Surrogate-model predictions

Task: estimate the ML-predicted HSE06 result for P on Hf's site next to W on Hf's site in monoclinic HfO2 (P21/c).
Answer: E_bind for P_Hf⁺¹ + W_Hf⁰ ⇌ (P_Hf–W_Hf)⁺¹ (energy cost of separating the pair) 0.21 eV

Q: What does surrogate HSE06 give for Ga_Si-Beᵢ in 4H-silicon carbide (P6₃mc)?
A: The E_bind for Ga_Si⁻¹ + Beᵢ⁰ ⇌ (Ga_Si–Beᵢ)⁻¹ (energy cost of separating the pair) is 0.17 eV.